Estimated by a model fitted to DFT

I4/mmm Gd2BiO2(001) on P213 PdGa(110) | ML-r2SCAN+rVV10 | work of separation (WoS): 2.54 J/m^2
tantalum monoboride (010)/Gd₂BiO₂(103) junction | ML-r2SCAN+rVV10 | work of separation (WoS): 2.82 J/m^2
P63/mmc Tb(0001) on Im-3m Nb(110) | ML-r2SCAN+rVV10 | work of separation (WoS): 3.11 J/m^2
CaTi₂O₄(010)/MgBe₂N₂(0001) junction | ML-r2SCAN+rVV10 (remark: this method failed a lab check: work of separation) | work of separation (WoS): 1.68 J/m^2
titanium diboride (101̄1)/silver metasilicate (001) junction | ML-r2SCAN+rVV10 (remark: this method failed a lab check: work of separation) | work of separation (WoS): 2.68 J/m^2
ditungsten boride (101)/tantalum disulfide (0001) junction | ML-r2SCAN+rVV10 | work of separation (WoS): 2.38 J/m^2
I41/a BaWO4(101) on I-42d CuBS2(101) | ML-r2SCAN+rVV10 | work of separation (WoS): 0.59 J/m^2
Nb₃B₄(001)/BaAu₂P₄(001) junction | ML-r2SCAN+rVV10 (remark: this method failed a lab check: work of separation) | work of separation (WoS): 3.25 J/m^2
cubic hafnium oxide (111)/rhombohedral indium monoselenide (0001) junction | ML-r2SCAN+rVV10 | work of separation (WoS): 0.25 J/m^2
NdZn(100)/copper niobium selenide (100) junction | ML-r2SCAN+rVV10 (remark: this method failed a lab check: work of separation) | work of separation (WoS): 1.97 J/m^2
Pm-3m Sr3SnO(100) on P63/mmc MoTe2(0001) | ML-r2SCAN+rVV10 (remark: this method failed a lab check: work of separation) | work of separation (WoS): 0.94 J/m^2
palladium monotelluride (101̄0)/hafnium carbide (100) junction | ML-r2SCAN+rVV10 | work of separation (WoS): 0.9 J/m^2